crystal  space group  case  functional  remark  result
Bi2(SeO3)3  P21/c  N on O's site, in the growth that favours it most  ML-r2SCAN with HSE06 band edges  further charges may be stable  formation energy E_f of the defect with charge 0 for a Fermi level at the top of the valence band 4.02 eV
MgBiPbTaO6  Pc  -  ML-r2SCAN+U  -  bandgap pressure coefficient α_P -20 meV/GPa
CaMg7  I4/mmm  -  ML-r2SCAN meta-GGA  -  interband ε_2 at 1.5 eV 21.1
Bi2FeLaO6  R3  -  ML-r2SCAN meta-GGA  -  energy of the lowest non-ferromagnetic order relative to the ferromagnetic state -13 meV per magnetic atom